Machine-learning estimates, not calculations

crystal  space group  system  method  remark  result
bulk 2H-MoS2  -  first-neighbour pair formed by the C-on-Mo substitution and one Mn atom in place of a host Mo atom  estimated HSE06  shallow levels aren't counted  0/-1 level relative to the VBM 0.45 eV
zinc-blende GaAs  -  one Be atom in place of a host Ga atom as a nearest neighbour of the B_Ga substitutional defect  estimated HSE06  -  energy released by the reaction B_Ga(0) + Be_Ga(-1) → B_Ga–Be_Ga(-1) -0.07 eV
MgO  Fm-3m  germanium migration by the interstitial mechanism, rock-salt, charge +4  ML-estimated r2SCAN  -  migration enthalpy 2.39 eV
wurtzite AlN  P63mc  Ca on Al's site next to interstitial C  ML-estimated HSE06  shallow levels aren't counted  thermodynamic -2/-3 level above the valence band 4.47 eV
HfZrO4  Pc  nearest-neighbor pair of a F_i interstitial and indium in place of one hafnium atom, an ordered alloy  estimated HSE06  -  binding energy with pair and constituents neutral 1.01 eV
hexagonal GeO2  -  complex of F in place of one O atom and substitutional Sc on the Ge sublattice  ML-predicted HSE06  -  stabilization energy of the pair in F_O(+1) + Sc_Ge(+1) → F_O–Sc_Ge(+2) 0.65 eV
wurtzite GaN  P63mc  Nb_Ga substitutional defect as a nearest neighbour of Nb occupying one Ga site  ML-HSE06  -  binding energy (positive if they attract) (Nb_Ga(+2) + Nb_Ga(+2) → Nb_Ga–Nb_Ga(+4)) -1.64 eV
monoclinic ZrO2  -  single K interstitial and substitutional Ge on the Zr site on neighbouring sites  ML-estimated HSE06  -  Fermi-level-dependent binding energy at the conduction band's bottom 0.7 eV
diamond-cubic Ge  -  nearest-neighbour pair of a single Ge interstitial and As on the Ge sublattice  ML-predicted HSE06  -  energy released by the reaction As_Ge(+1) + Ge_i(0) → As_Ge–Ge_i(+1) 0.39 eV
cubic Y2O3  Ia-3  one Mn atom in place of a host Y atom and one Cu atom in an interstitial position on neighbouring sites  ML-predicted HSE06  -  binding energy associated with Mn_Y(-1) + Cu_i(-1) → Mn_Y–Cu_i(-2) 0.58 eV
monoclinic Ga2O3  -  extra Mn atom between lattice sites paired with one Ga atom in an interstitial position at nearest-neighbour distance  ML-predicted HSE06  shallow levels aren't counted  +3/+1 thermodynamic level (from VBM) 3.51 eV
BN  F-43m  Ge migration by the vacancy mechanism, zinc-blende, on B's site, paired with a vacancy of B, charge -2  ML-estimated HSE06  -  hopping barrier for long-range diffusion 3.66 eV
monoclinic HfO2  -  one Nb atom in place of a host Hf atom next to Ti at a site normally held by Hf  ML-predicted HSE06  shallow levels aren't counted  position of the 0/-1 level above the VBM 4 eV
α-Al2O3  R-3c  La_Al-Sn_Al pair  ML-HSE06  -  binding energy (positive if they attract) (La_Al(+2) + Sn_Al(+1) → La_Al–Sn_Al(+3)) -0.4 eV
hexagonal La2O3  P-3m1  C substituting for La adjacent to substitutional W on the La site  ML-estimated HSE06  shallow levels aren't counted  (-3/-4) level measured from the valence band maximum 4.3 eV
TiN  Fm-3m  O migration by the vacancy mechanism, rock-salt, on Ti's site, paired with a vacancy of Ti  ML-estimated r2SCAN  -  energy barrier for diffusion (excluding formation) 3.75 eV
rhombohedral LiTaO3  -  -1 state of Sb_i  estimated r2SCAN  -  migration energy 0.86 eV
cuprite Cu2O  -  Al_Cu-Cd_Cu pair  surrogate HSE06  -  equilibrium binding energy at the conduction band's bottom 0.16 eV
4H-SiC  -  Hf_C-N_i pair  ML-predicted HSE06  shallow levels aren't counted  charge transition level (+1/0) below the conduction band minimum 1.21 eV
wurtzite BeO  -  substitutional Ta on the Be site as a nearest neighbour of the H_i defect  surrogate HSE06  shallow levels aren't counted  +4/+2 level relative to the VBM 2.42 eV
wurtzite ZnO  -  nearest-neighbour configuration of a single Cd atom replacing Zn and an empty Zn lattice site  ML-HSE06  -  binding energy (positive if they attract) (Fermi level at the conduction band's bottom) 0.1 eV
ZnSe  F-43m  Ga migration by the interstitial mechanism, zinc-blende, charge +1  ML-predicted r2SCAN  -  activation energy for migration 0.99 eV
c-Si  -  nearest-neighbour configuration of Sb substituting for Si and the Pd_Si substitutional defect  surrogate HSE06  shallow levels aren't counted  (0/-1) level measured from the valence band maximum 1.01 eV
crystalline InGaZnO4, with Ga and Zn ordered in rows  -  one W atom in place of a host Ga atom in the first coordination shell of a single Ta atom replacing In  surrogate HSE06  -  binding energy (positive if they attract) (Fermi level at mid-gap) -1.36 eV